Machine-learning estimates, not calculations

1. rhombohedral LaAlO3, interstitial Se in the +1 charge state: ML-predicted HSE06 migration barrier 1.54 eV
2. C (Fd-3m), Y interstitial with charge +3, diamond-cubic: ML-estimated r2SCAN migration energy 2.71 eV
3. zinc-blende AlAs, Ni(i) in the +1 charge state: ML-predicted HSE06 migration barrier 0.32 eV
4. Ge, O substituting Ge and migrating via a Ge vacancy with charge -2, diamond-cubic: surrogate HSE06 migration barrier 1.3 eV
5. BAs (F-43m), interstitial Zr diffusion, zinc-blende, charge +1: estimated r2SCAN hopping barrier for long-range diffusion 2.99 eV
6. CaF2, Nb_Ca–V_Ca complex in the -1 charge state, fluorite-type: estimated HSE06 diffusion barrier 2.56 eV
7. ZrO2 (P21/c), Sr on interstitial sites carrying total charge +2, monoclinic: ML-predicted r2SCAN migration barrier 2.21 eV
8. 4H-SiC, Co atom at an interstitial site in the -1 charge state: estimated HSE06 diffusion barrier 1.83 eV